Machine-learning estimates, not calculations

{"compound": "HfZrO₄", "space_group": "Pc, monoclinic", "system": "Ti-Ta pair (Ti_Zr–Ta_Zr), ordered alloy phase", "method": "ML-HSE06", "binding energy (positive if they attract) (Ta_Zr(+1) + Ti_Zr(+2) → Ta_Zr–Ti_Zr(+3)) [eV]": -0.08}
{"compound": "zinc-blende GaAs", "system": "K-As pair (Kᵢ–As_Ga)", "method": "ML-predicted HSE06", "binding energy (positive if they attract) (Fermi level at mid-gap) [eV]": 0.19}
{"compound": "beta-Ga₂O₃", "system": "Mn-Fe pair (Mnᵢ–Fe_Ga)", "method": "ML-HSE06", "binding energy (positive if they attract) (Fe_Ga(-1) + Mn_i(0) → Fe_Ga–Mn_i(-1)) [eV]": 0.41}
{"compound": "m-HfO₂", "system": "F-C pair (Fᵢ–C_Hf)", "method": "estimated HSE06", "binding energy (positive if they attract) (Fermi level at the host's own trapped hole's level) [eV]": 0.57}
{"compound": "MgO", "space_group": "Fm-3m", "system": "Ga on Mg's site next to interstitial N", "method": "ML-HSE06", "binding energy (positive if they attract) (Ga_Mg(+1) + N_i(+3) → Ga_Mg–N_i(+4)) [eV]": -0.84}
{"compound": "InGaZnO₄", "space_group": "P2/m, monoclinic", "system": "Sc-Sb pair (Sc_Ga–Sb_Ga), ordered alloy phase", "method": "ML-predicted HSE06", "binding energy (positive if they attract) (Fermi level at the conduction band's bottom) [eV]": 0.07}
{"compound": "diamond cubic Si", "space_group": "Fd-3m", "system": "Pt on Si's site next to interstitial Ni", "method": "ML-estimated HSE06", "binding energy (positive if they attract) (between neutral defects) [eV]": 0.53}
{"compound": "monoclinic ZrO2", "space_group": "P21/c", "system": "Be on Zr's site next to Si on Zr's site", "method": "estimated HSE06", "binding energy (positive if they attract) (Be_Zr(+1) + Si_Zr(+1) → Be_Zr–Si_Zr(+2)) [eV]": 0.87}
{"compound": "wurtzite AlN", "space_group": "P63mc", "system": "Be on Al's site next to Te on N's site", "method": "ML-HSE06", "binding energy (positive if they attract) (Fermi level at mid-gap) [eV]": 1.77}
{"compound": "4H-SiC", "space_group": "P6₃mc, hexagonal", "system": "Na-S pair (Naᵢ–S_C)", "method": "ML-predicted HSE06", "binding energy (positive if they attract) (between neutral defects) [eV]": 0.46}
{"compound": "diamond-cubic Ge", "space_group": "Fd-3m", "system": "Ag on Ge's site next to Si on Ge's site", "method": "ML-estimated HSE06", "binding energy (positive if they attract) (Ag_Ge(0) + Si_Ge(0) → Ag_Ge–Si_Ge(0)) [eV]": 0.03}
{"compound": "h-BN", "system": "Cr-vacancy pair (Crᵢ–v_N)", "method": "surrogate HSE06", "binding energy (positive if they attract) (Fermi level at the conduction band's bottom) [eV]": 3.36}